Formula	Symmetry	System	Method	Predicted surface electronic gap [eV]
AgZn5O6(111) slab	C2/m	-	ML-r²SCAN	0.23
LaBO2Se(100) slab	Cmc2_1	-	ML-r²SCAN	2.69
ZnHg2Cd2Se5	I-4m2	(1110) surface	ML-r2SCAN+rVV10	0.24
CdSN2(01-12) slab	R-3m	-	ML-r²SCAN	1.79